Estimated by a model fitted to DFT

## hexagonal NbSe<sub>2</sub>(0001)/tetragonal Nb<sub>5</sub>Se<sub>4</sub>(110)
ML-predicted r2SCAN+rVV10 results
work of separation (WoS): 0.82 J/m^2

## anti-Ruddlesden-Popper Ca<sub>4</sub>P<sub>2</sub>O(101)/rhombohedral RbLaSe<sub>2</sub>(0001)
ML-predicted r2SCAN+rVV10 results
work of separation (WoS): 0.74 J/m^2

## rhombohedral Ti<sub>2</sub>O<sub>3</sub>(0001)/orthorhombic Hf<sub>3</sub>AlN(010)
ML-predicted r2SCAN+rVV10 results
work of separation (WoS): 3.09 J/m^2

## cubic MgAg(100)/cubic SiC<sub>2</sub>N<sub>4</sub>(100)
ML-predicted r2SCAN+rVV10 results
remark: this method failed a lab check: work of separation
work of separation (WoS): 1.58 J/m^2

## CsCl-type SmRh(100)/cubic NaCl(110)
ML-predicted r2SCAN+rVV10 results
remark: this method failed a lab check: work of separation
work of separation (WoS): 0.74 J/m^2

## P4/mbm YB4(001) on Fm-3m PaN(100)
ML-predicted r2SCAN+rVV10 results
work of separation (WoS): 3.97 J/m^2

## I4/mcm Ta5Ge3(110) on P42/mnm MoO2(001)
ML-predicted r2SCAN+rVV10 results
work of separation (WoS): 2.98 J/m^2

## bcc K(100)/orthorhombic CaTiO<sub>3</sub>(010)
ML-predicted r2SCAN+rVV10 results
remark: this method failed a lab check: work of separation
work of separation (WoS): 1.15 J/m^2